Predictions of a model fitted to DFT for real and hypothetical materials (not calculations):

a-Hf13.7B13Si6.1Y3.2O64
functional: ML-r2SCAN with HSE06's shift
remark: a learned potential made the glass; this method failed a lab check
predicted optical band gap (Tauc): 6.02 eV

Ag2Mg5Sc5 (space group #12)
functional: ML-r2SCAN meta-GGA
intraband plasma frequency: 2.74 eV